Surrogate-model predictions

Crystal & Symmetry & System & Method & Remark & Result \\
\hline
alpha-quartz SiO2 & P3221 & interstitial Fe next to interstitial K & ML-HSE & shallow levels aren't counted & transition level above valence band (+1/-1) 6.31 eV \\
rhombohedral LaAlO$_3$ & - & complex formed by a vanadium interstitial and La-site Zr & ML-estimated HSE & shallow levels aren't counted & transition level above valence band (0/-1) 5 eV \\
alpha-GaN & - & Li-H pair (Li$_\text{i}$–H$_\text{i}$) & ML-predicted HSE & shallow levels aren't counted & transition level above valence band (+2/0) 2.21 eV \\
monoclinic ZrO$_2$ & - & Nb-Mn pair (Nb$_\text{Zr}$–Mn$_\text{Zr}$) & estimated HSE & shallow levels aren't counted & transition level above valence band (-1/-2) 4.22 eV \\
h-BN & - & Li-Nb pair (Li$_\text{i}$–Nb$_\text{B}$) & estimated HSE & shallow levels aren't counted & transition level above valence band (+1/0) 3.79 eV \\
monoclinic HfO2 & P21/c & Se on O's site next to Sn on Hf's site & surrogate HSE & shallow levels aren't counted & transition level above valence band (+8/+6) 0.23 eV \\
HfSiO4 & I41/amd & Ag on Hf's site next to C on O's site & estimated HSE & shallow levels aren't counted & transition level above valence band (-3/-5) 4.92 eV \\
alpha-Al$_2$O$_3$ & - & Fe-C pair (Fe$_\text{i}$–C$_\text{O}$) & ML-estimated HSE & shallow levels aren't counted & transition level above valence band (+1/0) 3.79 eV \\